Output of a DFT surrogate for possibly hypothetical materials:

Crystal, Theory, Remark, Result
amorphous Cu60Te26Ti14 oxide, ML-r2SCAN+rVV10, a learned potential made the glass, formation energy -1.54 eV per atom
4H-SiC with an amorphous Be0.9Tm0.1O1.05 overlayer, ML-r2SCAN with hybrid band edges, a learned potential made the glass; this method failed a lab check; 4f levels left out, conduction-band offset ΔE_c (insulator relative to the semiconductor) 1.73 eV